ML estimates for materials that may not exist (not first-principles results)

We ran ML-DFT (r2SCAN) on Ga3Ni2PPt2 (Pmmm) and found that its absorption of a small sphere in water (400 to 700 nm) is 17.3 μm²/μm³. When the In0.6875Al0.125Ga0.1875As0.875Sb0.125/GaSb heterojunction, pseudomorphic on GaSb(001) is calculated with ML-HSE06 + SOC, the estimated first layer's gap is 0.320 eV. We ran ML-DFT (r2SCAN) on CuRu2O5 (Pmma) and found that its cohesive energy is 4.84 eV/atom. When Ca2TaN3 (Cmc21) is calculated with ML-DFT (r2SCAN), the largest thickness coupling k2 is 21.46 %. We ran ML-DFT (r2SCAN) on Sn18Se3S2O4 (Cmmm) and found that its interband ε2 (5 eV) is 6.35. When interstitial Ni (Ni_i) in InSb (P63mc) is calculated with ML-r²SCAN+rVV10, against HSE06's band edges, the defect's deepest level, from the nearer band edge is 0.097 eV. When AlAcS3 (Pnma) is calculated with ML-r²SCAN+rVV10, the vibrational free energy (100 K) is 36.0 meV/atom. When NiSeO3 (Pnma) is calculated with ML-hybrid DFT (HSE06), the electronic polarisability is 6.9 Å³ per formula unit.